These notes report only estimates from a machine-learned model of what the named methods would give, not calculations or measurements. Some random noise has been added.

Based on estimated r2SCAN, the bulk-to-interface transfer energy (dopant energy at the best interface site minus that in the semiconductor) for interstitial N where PdSi meets SiGe(110) (remark: an idealized interface) is estimated at -2.4 eV.
Next is an interface between V3Ir (relaxed from COD 1523683) and Si(001) containing interstitial W (remark: an idealized interface), where estimated r2SCAN puts the dopant segregation energy (positive if the dopant prefers the semiconductor interior to every interface site) at -2.49 eV.
Question: For the Fe interstitial at the buried interface of amorphous HfO2-covered Si(001) (remark: an idealized interface; a learned potential made the glass), what is the best-site segregation energy in estimated r2SCAN? Answer: -0.1 eV.
Estimated r2SCAN best-site segregation energy (interface minus semiconductor interior) for TiGe2 on Si(111) with Fe at an interstitial site at the interface (remark: an idealized interface): about -2.01 eV.
According to estimated r2SCAN, the interfacial dopant segregation energy for a single Fe interstitial at the junction of Ni2Si (Co2Si type) and Ge(001) (remark: an idealized interface) equals -2.1 eV.
